Estimates, from a fitted model

# ML-estimated fundamental gap [electronvolts]; ML-estimated linear thermal expansion coefficient [10⁻⁶/K]; ML-estimated static relative permittivity; ML-estimated thermal conductivity [W/(m K)]; ML-estimated volume per atom V₀ [Å³]
AlInAg2Se4 is 1.88, 5.5, 9.1, 0.60, 26
CsCu2SeS6 is 1.93, 20.6, 8.1, 0.88, 24
InO6SbBa2 is 3.08, 9.7, 17.6, 5.9, 14.1
Al2GePbSe6 is 2.03, 10.7, 17.6, 0.71, 26
NaNd2Li3Te5 is 1.45, 21.4, 16.6, 0.93, 28
Nb2Ag13S10I3 is 1.76, 17.7, 9.8, 0.241, 23
Sr4Bi6O13 is 2.77, 14.2, 24.8, 1.30, 17.6
SmAuO3 is 2.43, 9.4, 12.7, 3.38, 14.0
Tl4BiAs3Se7 is 0.76, 19.3, 67, 0.410, 28
Rb2SnBr5.45I0.55 is 2.26, 38.2, 8.3, 0.470, 35
TbAs0.1N0.9 is 1.23, 8.5, 41.1, 5.00, 16.0
calcium selenite is 4.94, 18.2, 9.1, 2.17, 14.2
B0.5Ga0.5N is 4.84, 4.1, 9.7, 31.3, 8.8
K2Mg2.7Sr0.3GeAs4 is 1.33, 18.1, 12.4, 2.06, 26
YbCd2As2 (P-3m1) is 0.67, 14.1, 22.2, 2.59, 24
Ba2V3Nb5O18 is 1.46, 7.9, 44.3, 1.90, 12.6